Estimates, from a fitted model

Each compound, then its ML-estimated direct gap [electron-volts]
Cu2 H18 I9 In3 O3, 2.45
Ba1 Cs2 S8 Sn3, 3.04
Al2 Cu1 Te4 Tl1, 1.40
Be1 Hg1 Se2, 1.71
O3 Sm1 Y1 (Fm-3m), 5.90
GeS₀.₁Se₀.₉, 1.24
Ce1 Cs4 Gd3 Se8, 2.14
IrGe3As3, 1.11
Ca3 H9 I3 In1 P1 (P2₁/c), 3.70
Ag2 Ba3 S8 Si2, 3.42
In2Te3H6O12, 4.76
Si₀.₀₆₈Ge₀.₉₁₆Tl₀.₀₀₄₈Bi₀.₀₁₁₂, 0.68
In2 Se1 Te3 Tl2, 1.02
Mn1 O2 Pd1, 1.63
H18BiP2C6Cl3, 4.38
ZnAl0.41Sc1.59O4, 5.53
Sn0.9Zr0.1S2, 2.41
Na1 O2 Sn1, 2.99
Ga2CuS4, 1.60
As2 Sr3, 1.38
Li₃Al₀.₀₆Ga₀.₉₄Cs₂O₄, 5.55
Ni₀.₇Cr₀.₃WO₄, 2.75
Mg₂.₉₇Zn₀.₀₃Sb₂, 1.61
Mg₀.₆Ni₀.₄O, 4.36